# Output of a DFT surrogate for known or invented materials (not calculations)

Task: estimate the ML model of the study of adsorption in HSE06 (starting from r2SCAN's structures) result for the (010) surface of LiAl3Hg3Se8 [P21/c].
Answer: adsorption energy of S by HSE06 0.61 eV

Task: estimate the ML-r2SCAN+rVV10 result for tetragonal PdSe(001) with a η′-Cu<sub>6</sub>Sn<sub>5</sub>(001) overlayer (remark: this method failed a lab check).
Answer: work of separation 1.67 J/m²

Q: What does ML-HSE06 give for glassy Al<sub>0.75</sub>Y<sub>0.25</sub>O<sub>1.265</sub>N<sub>0.156</sub> (remark: a learned potential made the glass)?
A: The estimated gap with tail states is 4.43 eV.

Task: estimate the ML-r2SCAN+rVV10 with HSE06 band edges result for a film of rock-salt MgO(100) on orthorhombic CaTiO<sub>3</sub>(010).
Answer: valence offset (film less substrate) 0.15 eV

Q: What does ML-r²SCAN give for PtIn2 on GaN(0001)?
A: The interface energy is 1.78 J/m².

Task: estimate the ML-r2SCAN+rVV10 result for a Cu(111)/SiO<sub>2</sub>(111) (α-cristobalite type) stack (remark: this method failed a lab check).
Answer: work of separation 0.64 J/m²

Q: What does ML-r²SCAN give for CdSb4O9 [P2/c]?
A: The mean electron mass is 0.97 m_e.

Q: What does ML-r²SCAN give for BaPdSe [No. 63]?
A: The estimated band gap is 0.40 eV.

Q: What does ML-r2SCAN+U give for LiV<sub>4</sub>O<sub>10</sub> [No. 6] (remark: without LO-TO splitting)?
A: The top optical phonon is 1056 cm-1.

Task: estimate the ML-r2SCAN and r2SCAN+rVV10 result for AgCd<sub>2</sub>AlTe<sub>4</sub> [No. 31].
Answer: electronic permittivity 7.40

Q: What does ML-r²SCAN give for La<sub>7</sub>C<sub>2</sub>Bi<sub>3</sub> [No. 65]?
A: The plasma frequency is 2.65 eV.

Task: estimate the ML-HSE06 result for Sr2Sc6Pt3I24Cl4 [P21/c].
Answer: estimated band gap 2.18 eV

Task: estimate the ML-r2SCAN+U result for V<sub>Ru</sub><sup>0</sup> in RuO<sub>2</sub> (ruthenium oxide) [No. 136] (μ_Ru at the Ru-rich limit).
Answer: defect formation energy 4.43 eV

Q: What does ML-r2SCAN with HSE06 band edges give for the ZrZn–diamond(111) interface (remark: this method failed a lab check)?
A: The electron barrier is 4.10 eV.

Task: estimate the ML-r²SCAN result for K<sub>8</sub>Mn<sub>7</sub>Cu<sub>8</sub>WS<sub>16</sub> [No. 147] (300 K).
Answer: isotopically pure lattice thermal conductivity 0.91 W/(m K)

Task: estimate the ML-r2SCAN+rVV10 result for glassy Si<sub>0.66</sub>B<sub>0.34</sub>O<sub>1.177</sub>N<sub>0.435</sub> (remark: a learned potential made the glass).
Answer: density 2.26 g/cm³

Task: estimate the ML-r²SCAN result for Y2Au2GeSi [Pa-3].
Answer: shear modulus 42.3 GPa

Q: What does ML-r²SCAN give for a (001)-oriented surface of RbPaOS<sub>2</sub> [No. 11]?
A: The ionization energy is 4.75 eV.

Task: estimate the ML-r²SCAN result for CrSTaO6 [P-31c].
Answer: mean electron mass 1.67 m_e

Task: estimate the ML-r²SCAN result for VMnSi [No. 189].
Answer: energy of formation -0.45 eV/atom

Task: estimate the ML-r²SCAN result for a (001)-oriented surface of MnSc<sub>2</sub>N<sub>2</sub> [No. 139].
Answer: work function 2.66 eV

Q: What does ML-HSE06 give for a (001)-oriented surface of La<sub>2</sub>O<sub>3</sub> (lanthanum(III) oxide) [No. 62] (from the bulk band edges)?
A: The ionization energy is 5.67 eV.

Q: What does ML-r2SCAN+rVV10 on a learned potential's paths give for migration of the O vacancy in SrZnOSe [No. 36] (path: the easiest)?
A: The migration barrier is 0.92 eV.

Task: estimate the ML-r²SCAN result for BaCa<sub>2</sub>Sc<sub>4</sub>O<sub>9</sub> [No. 146].
Answer: estimated band gap 4.05 eV